ML estimates for real and hypothetical materials (not first-principles results):

At the ML-r²SCAN level, Zr<sub>6</sub>In<sub>5</sub>Sn (1 0 5) in #71 shows a surface energy of 1.36 J/m². At the ML-r²SCAN+U+rVV10 level, MnMoZrO<sub>7</sub> in #148 shows an estimated band gap of 2.71 eV.